Rough figures, taken from calculations and perturbed at random

approximate HSE06 hybrid DFT gives the complex formed by an As-on-Si substitution and an As-on-Si substitution in 4H-CSi in P63mc a binding energy for As_Si⁺ + As_Si⁺ -> (As_Si-As_Si)²⁺ (positive means attraction) of -0.32 eV. approximate HSE06 hybrid DFT predicts that the complex formed by an O monovacancy and an Al-on-Hf substitution in baddeleyite-type HfO2 has a binding energy for neutral pair from neutral constituents (positive means attraction) of 4.09 eV. approximate HSE06 hybrid DFT predicts that the complex formed by a Ti-on-Zr substitution and a Ge-on-Zr substitution in m-O2Zr has a (+/0) donor level above the valence band of 1.1 eV.